Approximate values from a learned model for known or invented materials.

[an ML model of a learned potential] Mg0.81Ti0.15Y0.04O1.17 glass: density = 3.38 g/cm³
[ML-r2SCAN+rVV10] amorphous Al55Zr45 oxynitride with 34% N (remark: a learned potential made the glass): density = 4.39 g/cm³
[ML-r²SCAN] monoclinic Co6Zn2Ge (C2/m): ħω_p = 5.09 eV
[ML-r2SCAN+rVV10] MgBeTe2 (Pmc21), (111) surface: surface energy per unit area = 0.47 J m⁻²
[ML-r²SCAN] Zr0.66Ca0.34O1.66 glass (remark: a learned potential made the glass): total dielectric constant (electronic + ionic) = 19.8
[ML-HSE] orthorhombic BaNiO2 (Cmcm), Mn-for-Ni substitution (MnNi) (remark: further charges may be stable): charge-state transition level (0/−) referenced to the VBM = 1.85 eV
[ML-r²SCAN] orthorhombic Ba3PdZn2 (Pnma): enthalpy of formation = -0.32 eV/atom
[ML-r²SCAN] amorphous SiO2–HfO2 dielectric stack incorporating a layer of La–Zr–O with cation fractions of 75% La and 25% Zr (remark: a learned potential made the glass; this method failed a lab check; the HfO2 is largely crystalline): gate threshold voltage shift = -0.522 V
[ML-r2SCAN+rVV10] Ni(111)/Si-terminated W5Si3(110) (W5Si3 structure) interface (remark: this method failed a lab check): work of interfacial separation per unit area = 4.00 J m⁻²
[ML-r2SCAN+rVV10] Mg0.66Zr0.3Al0.04O1.32 glass (remark: a learned potential made the glass): Young's modulus E = 131 GPa
[ML-r²SCAN] (31-1)-oriented monoclinic SrCd3O4 surface (C2/m): ionisation energy = 4.48 eV
[ML-r²SCAN] hexagonal Dy3CdCrS7 (P63): effective mass (holes) = 1.39 m_e
[ML-DD-r2SCANH with spin-orbit coupling] monoclinic Cd3In2Sb2Te3 (C2): estimated band gap Eg = 0.91 eV
[an ML model of the study of adsorption in HSE06+D4 (starting from r2SCAN+rVV10's structures)] Hg3Zn7Si10As20 (C2), (100) surface: O* adsorption energy ΔE_ads (hybrid DFT, HSE06+D4) = -0.31 eV
[ML-r²SCAN] hexagonal Ti (P63/mmc), isolated Sr solute atom: E_sol relative to the pure solute element = 3.34 eV
[ML-r2SCAN+rVV10] amorphous As32B25Se43 (remark: a learned potential made the glass): density = 4.02 g/cm³
[ML-r²SCAN] LaNi3Ge2 (P6/mmm), (20-21) surface: surface energy per unit area = 1.15 J m⁻²
[ML-r2SCAN+rVV10 with HSE06 band edges] Au(001)/WO3(−101) (monoclinic tungsten trioxide structure) interface: φBn = 0.12 eV
[ML-r2SCAN+rVV10 with HSE06 band edges] MgCl2(0001)/zinc-blende AlN(110) heterostructure: valence band offset of MgCl2 with respect to AlN = -2.28 eV
[ML-r²SCAN] (110)-oriented cubic Ca4Al6O12Se surface (I-43m): ionisation energy = 4.34 eV
[ML-HSE06 + SOC] interface of Hg0.0625Zn0.9375S0.5Te0.5 with GaAs1−xPx (x = 0.25), pseudomorphic on GaAs(001) (remark: this method failed a lab check): conduction band offset of GaAs0.75P0.25 with respect to Hg0.0625Zn0.9375S0.5Te0.5 = -0.22 eV
[ML-r²SCAN] La2CePd4Sb3 (P-4m2): shear modulus μ = 24.9 GPa
[ML-r2SCAN+rVV10] orthorhombic MgZnSe2 (Pmc21): electron band mass = 0.186 m_e
[ML-r²SCAN] hexagonal Cu6AgSn (P-6m2): shear modulus μ = 41.1 GPa